Properties predicted by machine learning for materials that may not exist:

formula & symmetry & case & theory & remark & result \\
\hline
GaInBa2S5 & Cmc21 & - & ML-r²SCAN & without LO-TO splitting & highest optical phonon frequency at Γ 381 1/cm \\
junction between Cd0.5Mg0.5S0.6875Te0.3125 and Al0.625Ga0.375As0.1875Sb0.8125 on a (001) InAs substrate & - & - & ML-HSE06 + SOC & this method failed a lab check & band offset CBM(Al0.625Ga0.375As0.1875Sb0.8125) − CBM(Cd0.5Mg0.5S0.6875Te0.3125) 0.6 eV \\
BaSrCaAs2 & Pnnm & - & ML-r²SCAN+rVV10 & without LO-TO splitting & highest optical phonon frequency at Γ 240 1/cm \\
Cu2EuSiS4 & I-42m & - & ML-HSE & - & predicted bandgap 2.2 eV \\
Ba0.5Sr0.5Ti0.5Ge0.5O3/Sr0.5Pb0.5HfO3 on Sr0.5Pb0.5Hf0.25Ti0.75O3(001) & - & - & an ML model of a dielectric-dependent hybrid + SOC & this method failed a lab check & band offset CBM(Sr0.5Pb0.5HfO3) − CBM(Ba0.5Sr0.5Ti0.5Ge0.5O3) 0.4 eV \\
junction between In0.25Ga0.75As0.75Sb0.25 and In0.6875Ga0.3125As0.5625P0.4375 on a (110) InP substrate & - & - & ML-HSE06 + SOC & this method failed a lab check & band offset CBM(In0.6875Ga0.3125As0.5625P0.4375) − CBM(In0.25Ga0.75As0.75Sb0.25) -0.1 eV \\
SrBiMnFeO6 & R3 & - & ML-HSE06, on the structure from r²SCAN+U & - & high-frequency relative permittivity 6.8 \\
ordered Ga0.875Al0.125Sb & F-43m & substitutional Zn impurity at the Al site, in the growth that favours it most & ML-r²SCAN+rVV10 with HSE06 band edges & further charges may be stable & ΔHf (EF = E_VBM + Eg/2) -0.2 eV \\
(01-12)-oriented NiBaSi2 surface & R-3m & - & ML-r²SCAN & - & work function Φ 2.9 eV \\
RaCaAc4O8 & Pmc21 & - & ML-PBE0 & without LO-TO splitting & highest optical phonon frequency at Γ 545 1/cm \\
zirconia covered by crystalline Hf3TaC4, with 2 interfacial O atoms per nm² & - & - & ML-r²SCAN & a learned potential made the glass; this method failed a lab check & effective work function of the metal on the dielectric 4.7 eV \\
1L-MoSi2N4 on a 1T-TaS2 electrode & - & - & ML-r²SCAN+rVV10 & - & unrelaxed work of adhesion 0.3 J m-2 \\